La3Sc12Zn13Ag3Au5 in Amm2; ML-DFT (r2SCAN); reflectance at 550 nm: 56.3 %
Ni6Si2Ge in P-62m; ML-DFT (r2SCAN); reflectance at 550 nm: 55.8 %
GaAu5Sr6 in Cmmm; ML-DFT (r2SCAN); reflectance at 550 nm: 52.2 %
YBi2Ga3 in P-3m1; ML-DFT (r2SCAN); reflectance at 550 nm: 66.8 %